Task: estimate the ML-r2SCAN+rVV10 result for Ta(110)/N-ended Ta2N(11−21) (remark: this method failed a lab check).
Answer: work of interfacial separation per unit area 4.3 J m-2